Estimates for ideal, clean interfaces

MAX-phase Ti2AlN (0001)/hexagonal Hf5Ge3 (0001) was studied in ML-predicted r²SCAN+rVV10, where its work of separation W_sep equals 4.1 J m-2.
Within ML-predicted r²SCAN+rVV10, orthorhombic HfSi (001)/tetragonal HgCdTe2 (001) [zincblende (100)] (remark: this method failed a lab check: work of separation) is found to have a work of separation W_sep of 1.1 J m-2.
Within ML-predicted r²SCAN+rVV10, phase III KNO3 (11-20)/tetragonal Th2N2Te (103) is found to have a work of separation W_sep of 0.8 J m-2.
tetragonal CrO2 (110)/CrB-type TaB (010) was studied in ML-predicted r²SCAN+rVV10, where its work of separation W_sep equals 3.8 J m-2.
Pm-3m YbHg(110) on P63/mcm Ti5Si3(10-10) was studied in ML-predicted r²SCAN+rVV10, where its work of separation W_sep equals 2.6 J m-2.
η′-Cu6Sn5 (110)/bcc V (100) was studied in ML-predicted r²SCAN+rVV10, where its work of separation W_sep equals 3.4 J m-2.
Within ML-predicted r²SCAN+rVV10, hexagonal BaAgSb (0001)/tetragonal SnO2 (101) is found to have a work of separation W_sep of 1.1 J m-2.
Within ML-predicted r²SCAN+rVV10, cubic LaCd (100)/rhombohedral BiFeO3 (11-20) (remark: this method failed a lab check: work of separation) is found to have a work of separation W_sep of 4.2 J m-2.
Within ML-predicted r²SCAN+rVV10, marcasite-type CuSe2 (010)/orthorhombic CuTe (001) is found to have a work of separation W_sep of 0.3 J m-2.
Within ML-predicted r²SCAN+rVV10, tetragonal TaO2 (100)/spinel Mg2GeO4 (111) (remark: this method failed a lab check: work of separation) is found to have a work of separation W_sep of 3.4 J m-2.
hexagonal Zr5Al3C (0001)/hexagonal VB2 (10-11) was studied in ML-predicted r²SCAN+rVV10, where its work of separation W_sep equals 4 J m-2.
WC-type ZrTe (10-11)/tetragonal Y2BiO2 (103) was studied in ML-predicted r²SCAN+rVV10, where its work of separation W_sep equals 1.6 J m-2.
Within ML-predicted r²SCAN+rVV10, tetragonal NbTe4 (110)/hexagonal Sc2O2S (0001) (remark: this method failed a lab check: work of separation) is found to have a work of separation W_sep of 0.2 J m-2.
hexagonal Ti (10-11)/ferroelectric orthorhombic ZrO2 (110) was studied in ML-predicted r²SCAN+rVV10 (remark: this method failed a lab check: work of separation), where its work of separation W_sep equals 3.2 J m-2.
cubic InAs (110)/trigonal HfS2 (0001) was studied in ML-predicted r²SCAN+rVV10, where its work of separation W_sep equals 0.2 J m-2.
Within ML-predicted r²SCAN+rVV10, cubic CoSi (100)/hexagonal NbSe2 (0001) is found to have a work of separation W_sep of 1.3 J m-2.